Machine-learning estimates, not calculations

Task: estimate the ML-HSE06 result for Be replacing a Si atom next to a Se_Si substitution in 4H-SiC.
Answer: binding energy in the neutral charge state 4.71 eV

Task: estimate the surrogate HSE06 result for Be on the Al site paired with C on the Al site in α-Al2O3 (remark: shallow levels aren't counted).
Answer: transition level below conduction band (-1/-2) 2.81 eV

Task: estimate the estimated HSE06 result for the 1NN complex of substitutional S on the N site with the Y-on-Ga substitution in wurtzite GaN.
Answer: binding energy (positive if they attract) (Fermi level at mid-gap) -0.15 eV

Q: What does ML-estimated HSE06 give for an extra, interstitial Mn atom next to an O atom at an interstitial site in monoclinic HfO2 (remark: shallow levels aren't counted)?
A: The ε(+3/+2) above the valence band maximum is 1.59 eV.